Machine-learning estimates, not calculations

Compound; Space group; Case; Method; Remark; Result
α-aluminum(III) oxide; R-3c, No. 167; substitutional Nb on the Al site next to Mn in an interstitial position; estimated HSE06 hybrid DFT; shallow levels aren't counted; transition level above valence band (-1/-2) 7.55 eV
beta-gallium sesquioxide; C2/m, No. 12; Cr in an interstitial position next to Li in an interstitial position; surrogate HSE06 hybrid DFT; shallow levels aren't counted; transition level above valence band (+3/+2) 2.45 eV
monoclinic HfO2; P21/c; W on Hf's site next to interstitial Li; surrogate HSE06 hybrid DFT; shallow levels aren't counted; transition level above valence band (+3/+2) 2.63 eV
diamond cubic elemental silicon; -; substitutional Ag dopant next to a substitutional Pd dopant; ML-estimated HSE06 hybrid DFT; shallow levels aren't counted; transition level above valence band (+1/0) 0.32 eV
hexagonal gallium mononitride; -; substitutional Li on the Ga site next to a missing Ga atom; ML-estimated HSE06 hybrid DFT; shallow levels aren't counted; transition level above valence band (-3/-4) 2.61 eV
baddeleyite (zirconium(IV) oxide); -; substitutional Nb on the Zr site next to substitutional Nb on the Zr site; ML-predicted HSE06 hybrid DFT; shallow levels aren't counted; transition level above valence band (-1/-2) 4.68 eV
wurtzite aluminium nitride; -; substitutional Nb on the Al site next to substitutional Te on the N site; ML-estimated HSE06 hybrid DFT; shallow levels aren't counted; transition level above valence band (+1/0) 4.57 eV
alpha-quartz silicon(IV) oxide; -; substitutional Sr on the Si site next to H in an interstitial position; ML-HSE06 hybrid DFT; shallow levels aren't counted; transition level above valence band (+1/0) 1.59 eV
4H-SiC; P63mc; P on Si's site next to interstitial Fe; surrogate HSE06 hybrid DFT; shallow levels aren't counted; transition level above valence band (+1/0) 3.08 eV
cubic diamond (carbon); -; substitutional Zr dopant next to F in an interstitial position; ML-HSE06 hybrid DFT; shallow levels aren't counted; transition level above valence band (+1/0) 0.16 eV